Cs2UO2Cl4 in C2/m, monoclinic
functional: ML-r2SCAN shifted to the HSE06 gap + spin-orbit coupling
direct contribution to the absorption coefficient at 589 nm: 0.0 per μm

YGa3 in P63/mmc, hexagonal
functional: ML-r2SCAN meta-GGA
density of states at the Fermi energy: 0.260 per eV per atom

SrO2P2 in P21/m
functional: ML-r2SCAN shifted to the HSE06 gap
energy at which direct absorption first reaches 1 per micrometre: 2.31 eV

KCoZn2Ga in P4/mmm
functional: ML-r2SCAN meta-GGA
volume dependence of the magnetic moment, ∂ln m/∂ln V: 1.78